MgInAlS<sub>4</sub> (R3m) by ML-r2SCAN → shear modulus 18.0 GPa
MgCd<sub>3</sub>Te<sub>4</sub> (I-42m), vanadium substituting for magnesium by ML-HSE06 (remark: further charges may be stable) → transition level above valence band (+1/0) 0.85 eV